A fitted model's guesses for materials that may not exist (not first-principles results).

ML-r²SCAN run on a-Al2O3–Lu3Zr interface (remark: a learned potential made the glass; this method failed a lab check) finished: effective work function = 3.42 eV